At the ML-PBEsol+U level, IrNiBe<sub>3</sub>O<sub>6</sub> (R-3c) shows a static ε<sub>r</sub> of 12.9.
According to ML-r2SCAN+U and HSE06, MoGaNa<sub>2</sub>F<sub>8</sub> (Cmmm) has a static ε<sub>r</sub> of 5.36.
According to ML-r2SCAN+U and HSE06, InFeNiO<sub>4</sub> (Pc) has a static ε<sub>r</sub> of 13.6.
At the ML-DFT-r2SCAN level, Hf<sub>3</sub>GeS<sub>8</sub> (I-42m) shows a static ε<sub>r</sub> of 19.3.
According to ML-DFT-HSE06, TiY<sub>2</sub>BaO<sub>6</sub> (P2<sub>1</sub>) has a static ε<sub>r</sub> of 23.6.
At the ML-r2SCAN and HSE06 level, Y<sub>2</sub>Ba<sub>2</sub>Si<sub>4</sub>O<sub>13</sub> (C2/c) shows a static ε<sub>r</sub> of 9.6.
At the ML-r2SCAN+U, with HSE06's ε∞ level, CaNiSi2S6 (C2/c) shows a static ε<sub>r</sub> of 10.1.
According to ML-r2SCAN and r2SCAN+rVV10, SnCdNa<sub>2</sub>S<sub>4</sub> (I-42m) has a static ε<sub>r</sub> of 8.9.
At the ML-r2SCANh level, Lu<sub>5</sub>Y<sub>3</sub>O<sub>12</sub> (Ia-3d) shows a static ε<sub>r</sub> of 17.3.
At the ML-r2SCANh level, ZnSnAsP (I212121) shows a static ε<sub>r</sub> of 13.2.
According to ML-DFT-r2SCAN, SrNb2O3(PO4)2 (C2/c) has a static ε<sub>r</sub> of 17.7.
At the ML-r2SCANh level, Cr<sub>2</sub>BiAgO<sub>8</sub> (C2/m) shows a static ε<sub>r</sub> of 18.3.
According to ML-DFT-r2SCAN, TaZr<sub>3</sub>Ca<sub>23</sub>RbO<sub>32</sub> (Fmm2) has a static ε<sub>r</sub> of 14.1.
At the ML-r2SCAN+rVV10 and HSE06 level, CuSe2O6F2 (P-1) shows a static ε<sub>r</sub> of 5.36.
At the ML-DFT-r2SCAN level, Sn<sub>4</sub>NbMn<sub>2</sub>O<sub>10</sub> (Cm) shows a static ε<sub>r</sub> of 26.8.
According to ML-r2SCAN+U and HSE06, MoFeCo<sub>2</sub>O<sub>6</sub> (R3) has a static ε<sub>r</sub> of 20.9.